Neural-network predictions for possibly hypothetical materials (not simulated directly).

| Compound | Functional | Density [g/cm³] |
|---|---|---|
| amorphous Ga₁₃In₁₀Se₇₇ | an ML model of a learned potential | 4.61 |